# Surrogate-model predictions

According to ML-DFT (PBEsol), the (111) surface plane of cubic Ru2 Ti1 V1 in Fm-3m has a work function of 3.86 eV. According to ML-HSE06 hybrid DFT, the (110) surface plane of cubic H1 Rb1 in Fm-3m (from the bulk band edges) has an ionization potential (IP) of 4.20 eV. At the ML-r2SCAN+rVV10 with HSE06 band edges level, the Pt(111)/YTaO4(010) (M′-fergusonite type) interface shows a Schottky barrier to the conduction band of 1.93 eV. According to ML-r2SCAN meta-GGA, MnAlV12InPd in Cmmm has an estimated energy gap of 0.00 eV. At the ML-BEEF-vdW, on RPBE's structures level, the (101) surface plane of tetragonal Ge2 Sn1 in I4/mmm shows a BEEF-vdW carbon adsorption energy E_ads of 3.77 eV. According to an ML model of the study of adsorption in HSE06+D4 (starting from r2SCAN's structures), the (110) surface plane of cubic Fe4 Hf1 Nb1 in F-43m has a N adsorption energy (HSE06+D4) of -2.53 eV. According to ML-r2SCAN meta-GGA, non-crystalline Si50C20N26H4 (2.429 g/cc) (remark: a learned potential made the glass) has an ε(0) of 10.2. According to ML-r2SCAN meta-GGA, SnAg2Bi6 in Cm has a modulus of rigidity of 10.7 GPa. At the ML-GW (G0W0 from HSE06) level, monoclinic Ag1 Cr1 Ge2 Hg1 S4 in C2/c shows an estimated energy gap of 1.27 eV. At the ML-r2SCAN meta-GGA level, triclinic Cu1 Rh2 S4 in P-1 shows a bulk modulus of 107 GPa. At the ML-r2SCAN+rVV10 with HSE06 band edges level, the Nb(110)/Ta2O5(100) (B-type pentoxide type) interface shows a Schottky barrier to the conduction band of 0.85 eV. At the ML-r2SCAN meta-GGA level, the (11-23) surface plane of rhombohedral Au1 N12 Ta11 in R32 shows a work function of 4.25 eV. According to ML-HSE06 hybrid DFT, monoclinic Bi2 Cu1 Sb1 Te4 in P2/m has an estimated energy gap of 0.00 eV. At the ML-r2SCAN meta-GGA level, monoclinic C1 Gd2 Mn2 Si2 in C2/m shows an ω_p of 1.88 eV. At the ML-r2SCAN meta-GGA level, an isolated Pd solute atom in bct In shows a solution enthalpy referenced to the pure solute element of -0.47 eV. According to ML-r2SCAN meta-GGA, TbBiAl2O6 in P-1 (at 300 K) has an isotopically pure lattice thermal conductivity of 4.0 W/(m·K). According to ML-r2SCAN+rVV10, LaBi7Se12 in P21/m has an estimated energy gap of 1.06 eV. At the ML-r2SCAN meta-GGA level, MoIr3 on InAlAs2(001) shows an interface energy of 1.23 J m⁻². At the ML-r2SCAN meta-GGA level, an isolated Sr solute atom in cubic Al in Fm-3m shows a solution enthalpy referenced to the pure solute element of 1.71 eV. According to ML-r2SCAN+rVV10, an isolated In solute atom in rhombohedral Bi in R-3m has a solution enthalpy referenced to the pure solute element of 0.29 eV. According to an ML model of a dielectric-dependent hybrid + SOC, the β-Al0.25In0.5Ga1.25O3/β-Al1.25In0.5Ga0.25O3 heterojunction grown on β-Ga2O3(−201) (remark: this method failed a lab check) has a CBO (second layer relative to the first layer) of 0.67 eV. At the ML-r2SCAN meta-GGA level, the MgIr2/CdTe(110) contact shows an interface energy of 0.69 J m⁻². At the ML-r2SCAN meta-GGA level, AgCu2O2(BeO4)2 in C2/m shows an ω_p of 1.39 eV. According to ML-r2SCAN meta-GGA, amorphous SiO2/HfO2 with an oxide layer of 50% Li and 50% Sr (remark: a learned potential made the glass; this method failed a lab check; the HfO2 is largely crystalline) has a V_t shift of -1.048 V. At the ML model of a dielectric-dependent hybrid + SOC level, Ca0.5Pb0.5TiO3/Ba0.5Sr0.5Hf0.25Ti0.75O3 on K0.5Ag0.5TaO3(001) (remark: this method failed a lab check) shows a CBO (second layer relative to the first layer) of -0.04 eV. According to ML-HSE06 + SOC, the Hg0.6875Zn0.3125Se0.125Te0.875/CdTe heterojunction grown on CdTe(001) (remark: this method failed a lab check) has a VBO (first layer relative to the second layer) of 0.37 eV. According to ML-r2SCAN+U, cubic Mn1 Mo4 O8 Zn1 in F-43m has an estimated energy gap of 2.62 eV. According to ML-r2SCAN+rVV10, amorphous Ti46Zr35Y19 oxide (remark: a learned potential made the glass) has a Young's modulus (Y) of 128 GPa. According to ML-HSE06 hybrid DFT, non-crystalline Ge34Si13Se37S16 (remark: a learned potential made the glass) has an estimated bandgap without tail states of 2.14 eV. According to ML-r2SCAN meta-GGA, a neutral Hg vacancy in DyHg in Pm-3m (Hg-rich) has a defect formation enthalpy ΔH_f of 1.76 eV. At the ML-r2SCAN+rVV10 level, triclinic C16H6F10N2 in P-1 shows a CBM effective mass of 4.6 m_0. At the ML model of a learned potential level, non-crystalline 65.8SiO2-28.2Al2O3-6Ta2O5 (mol%) shows a density of 2.91 g/cc.